{"formula": "BeS", "sg": "F-43m", "case": "substitutional iodine impurity at the sulfur site (IS)", "xc": "ML-HSE06", "remark": "further charges may be stable", "ε(0/1+) − Ev [eV]": 3.98}
{"formula": "Sc2YN3", "sg": "P-3m1", "case": "substitutional fluorine impurity at the nitrogen site (FN)", "xc": "ML-HSE06", "remark": "further charges may be stable", "ε(0/1+) − Ev [eV]": 0.97}